Estimates from a network trained on simulations for known or invented materials (not first-principles results):

Formula, Space group, Theory, Absorptive part of the interband relative permittivity at 2 eV
cubic AlHf₈Li₃Ge₈, P4̄3m, ML-r²SCAN, 16.8
tetragonal FePd₆Si, P4/mmm, ML-r²SCAN, 31.0
tetragonal V₃Hf₃NdTe₂S₆, P4̄2₁m, ML-r²SCAN+rVV10, 7.1
Ca3Pt2Sr, Cmmm, ML-r²SCAN, 10.5
tetragonal AlCaGe₃, P4/nmm, ML-r²SCAN, 16.5
orthorhombic CuPdAcLa, Amm2, ML-r²SCAN, 11.5
hexagonal CoCuPdIr₃Yb₃, P6̄, ML-r²SCAN, 23.8
trigonal IrRhMg₄Ba₂, P3, ML-r²SCAN, 14.0
orthorhombic SnScCo, Pnma, ML-r²SCAN, 17.8
ScW2Mo, P3m1, ML-r²SCAN, 26.2
rhombohedral MnAg₃Hf₂, R3̄m, ML-r²SCAN, 17.5
monoclinic Sn₃Pt₄La₂P, Pm, ML-r²SCAN, 14.1
hexagonal TaYB₄, P6/mmm, ML-r²SCAN, 21.2
Ba3Au2Ga4, C2/m, ML-r²SCAN+rVV10, 10.7
tetragonal PuSiS, P4/nmm, ML-r²SCAN, 10.6
FeCr2In9, P4/mmm, ML-r²SCAN, 26.8